Predictions of a model fitted to DFT for possibly hypothetical materials

| Crystal | Symmetry | Case | Method | Remark | Result |
|---|---|---|---|---|---|
| Zr3Cu4Si2 on GaN(0001) | - | - | ML-r²SCAN | - | interface energy -0.47 J/m² |
| amorphous Al₂Zr₂S₇–4H-SiC interface | - | - | ML-r2SCAN with hybrid band edges | a learned potential made the glass; this method failed a lab check | electron barrier 0.27 eV |
| Er2 Sr1 Te4 (001) surface | Pnma, no. 62 | from the bulk band edges | ML-r²SCAN | 4f levels left out | ionization potential 5.17 eV |
| Al2 Ba1 O8 Si2 | P2₁/c, no. 14 | - | ML-r²SCAN | - | hole mass 16.2 m_e |
| Pd alloyed with Cl (T = 500 K) | - | - | ML-r²SCAN | - | free energy of segregation to grain boundaries -0.89 eV |
| Y2MoO6 | I-42m | - | ML-r²SCAN | - | static dielectric constant 12.7 |
| melt-quenched amorphous silicon tantalum yttrium oxynitride (Si₀.₇₇Ta₀.₁₅Y₀.₀₈O₁.₃₅₇N₀.₄₅₂) | - | - | ML-r²SCAN | a learned potential made the glass | formation energy -2.42 eV/atom |
| interface of silver tantalate with K₀.₅Ag₀.₅SbO₃, coherently strained to (001)-oriented SrTiO₃ | - | - | an ML model of a dielectric-dependent hybrid + spin-orbit coupling | this method failed a lab check | hole barrier from the first layer into the second 0.09 eV |
| Al0.5Ga0.5As/Si0.9375Sn0.0625 on Ge(110) | - | - | ML-HSE06 + spin-orbit coupling | this method failed a lab check | electron barrier from the first layer into the second -0.64 eV |
| Cu3 O1 P1 Se3 | Cm, no. 8 | - | ML-HSE | - | predicted band gap 1.27 eV |
| melt-quenched amorphous titanium hafnium oxynitride (Ti₀.₈₉Hf₀.₁₁O₀.₈N₀.₈) | - | - | ML-r2SCAN+rVV10 | a learned potential made the glass | formation energy -2.37 eV/atom |
| Mg1 O6 Pd1 Te1 | P312, no. 149 | - | ML-r²SCAN | - | static dielectric constant 10.3 |
| Hf6 O2 Zr3 | I4₁/amd, no. 141 | - | ML-r²SCAN | without LO-TO splitting | highest zone-center phonon 449 cm-1 |
| MgSc2WTe6 | P1 | - | ML-r2SCAN+rVV10 | - | formation energy -0.87 eV/atom |
| NiP2O6 | P-31m | (10-12) surface, from the bulk band edges | ML-HSE | - | ionization potential 9.41 eV |
| Ca2 Fe1 Pa1 Rb4 S8 | P1, no. 1 | - | ML-r2SCAN+rVV10 | - | hole mass 6.4 m_e |